Estimated by a model fitted to DFT

At the estimated r²SCAN+rVV10 level, silicon carbide (110) (F-43m) on a zinc chloride (010) substrate shows a work of separation of 1.25 J/m². According to estimated r²SCAN+rVV10, hafnium digermanide (021) on a copper(I) bromide (110) substrate (remark: this method failed a lab check: work of separation) has a work of separation of 0.73 J/m². At the estimated r²SCAN+rVV10 level, iron (110) on a bismuth iridate (111) substrate shows a work of separation of 3.09 J/m². At the estimated r²SCAN+rVV10 level, gold (110) on a PdCoO2 (0001) substrate shows a work of separation of 3.24 J/m². According to estimated r²SCAN+rVV10, zinc silicon arsenide (101) on a cubic cadmium sulfide (100) substrate has a work of separation of 0.8 J/m². At the estimated r²SCAN+rVV10 level, P63/mmc GaSe(0001) on P4/nmm BiOCl(001) shows a work of separation of 0.19 J/m². According to estimated r²SCAN+rVV10, palladium monotelluride (10-11) on a ditungsten carbide (101) substrate has a work of separation of 3.05 J/m². According to estimated r²SCAN+rVV10, YGe (001) on a hexagonal silicon nitride (10-10) substrate (remark: this method failed a lab check: work of separation) has a work of separation of 2.28 J/m². At the estimated r²SCAN+rVV10 level, I4/mcm CuAl2(110) on P-3m1 CaCd2Sb2(0001) (remark: this method failed a lab check: work of separation) shows a work of separation of 1.51 J/m². According to estimated r²SCAN+rVV10, I4/mcm Ni2B(110) on Pnnm CaBr2(100) (remark: this method failed a lab check: work of separation) has a work of separation of 0.84 J/m². At the estimated r²SCAN+rVV10 level, cadmium tin arsenide (110) on a lanthanum lutetium oxide (001) substrate shows a work of separation of 1.22 J/m². At the estimated r²SCAN+rVV10 level, tungsten mononitride (10-10) on a tantalum monoboride (111) substrate shows a work of separation of 3 J/m². At the estimated r²SCAN+rVV10 level, Im-3m K(111) on P-3m1 Ti2O(0001) shows a work of separation of 1.26 J/m². According to estimated r²SCAN+rVV10, Ibam V6Si5(010) on P-3m1 Sc2C(0001) has a work of separation of 3.43 J/m². According to estimated r²SCAN+rVV10, potassium zinc fluoride (110) on a lanthanum scandate (001) substrate has a work of separation of 2.19 J/m². According to estimated r²SCAN+rVV10, strontium hafnate (010) on a perovskite calcium stannate (010) substrate has a work of separation of 3.12 J/m². At the estimated r²SCAN+rVV10 level, zinc silicon nitride (010) on a Cd2GeAs4 (001) substrate shows a work of separation of 0.86 J/m². According to estimated r²SCAN+rVV10, tantalum nitride (10-11) (P-6m2) on a RbLaO2 (10-14) substrate (remark: this method failed a lab check: work of separation) has a work of separation of 1.96 J/m². At the estimated r²SCAN+rVV10 level, Pt5Se4 (001) on a silver oxide (110) substrate (remark: this method failed a lab check: work of separation) shows a work of separation of 1.4 J/m². At the estimated r²SCAN+rVV10 level, ruthenium (10-11) on a RuGe (100) substrate (remark: this method failed a lab check: work of separation) shows a work of separation of 4.35 J/m². According to estimated r²SCAN+rVV10, rhodium monotelluride (10-10) on a nickel antimonide (0001) substrate has a work of separation of 1.76 J/m². According to estimated r²SCAN+rVV10, tin (100) bonded to lanthanum hexaboride (111) (calcium hexaboride structure) (remark: this method has passed no lab check, and failed one on pairs that react) has a work of separation of 0.93 J/m². At the estimated r²SCAN+rVV10 level, ditantalum boride (001) on a zirconium disilicide (010) substrate shows a work of separation of 5.36 J/m². At the estimated r²SCAN+rVV10 level, rhodium silicide (100) on a dicalcium germanide (100) substrate (remark: this method failed a lab check: work of separation) shows a work of separation of 1.83 J/m².